According to ML-r2SCAN, AuHgTl in Fmmm has a bulk modulus of 47.3 GPa.
According to ML-r2SCAN with HSE06 band edges, Li incorporated on the Mg sublattice (Li_Mg) in Mg2N3Nb in C2/c (remark: further charges may be stable) has a transition level above valence band (0/-1) of 0.01 eV.
At the ML-r2SCAN level, the (100) surface of Re2Tc4Ir3O18 in P21/m shows an adsorption energy of Cl by r2SCAN of -1.00 eV.
At the ML-r2SCAN with HSE06 band edges level, Zr3In deposited on c-BN (110) (remark: this method failed a lab check) shows an electron barrier of 3.24 eV.
At the ML-r2SCAN level, BaCr2O8Tl2 in P-1 shows a mean electron mass of 4.8 electron masses.
At the ML-r2SCAN+rVV10 level, SrO (100) (Fm-3m) on Bi2MgO6 (100) (P4_2/mnm) (remark: this method failed a lab check) shows a work of separation of 0.87 J/m².
At the ML-r2SCAN with HSE06's shift level, amorphous B60Hf29Sr11 oxide (remark: a learned potential made the glass; this method failed a lab check) shows an estimated Tauc gap of 6.29 eV.
According to ML-r2SCAN with HSE06's shift, non-crystalline LaOxNy (O:N = 72:28) (remark: a learned potential made the glass; this method failed a lab check) has an estimated Tauc gap of 2.85 eV.
At the ML model of a dielectric-dependent hybrid with spin–orbit coupling level, the β-AlGaO3/β-In0.25Ga1.75O3 interface, strained to β-Al0.25Ga1.75O3 (−201) (remark: this method failed a lab check) shows an electron barrier from the first layer into the second of -0.93 eV.
According to ML-r2SCAN+rVV10, TmAu (110) (Pm-3m) on Al2O3 (0001) (R-3c) (remark: this method failed a lab check) has a work of separation of 2.34 J/m².
According to ML-r2SCAN with HSE06 band edges, the F vacancy (V_F) in Ba3F10Zr in Cmcm (in the growth that favours it most) (remark: further charges may be stable) has a formation energy with Fermi level in mid gap of -2.19 eV.
According to ML-r2SCAN, CrFe3Ir18V4W8 in P4/mmm has a bulk modulus of 318 GPa.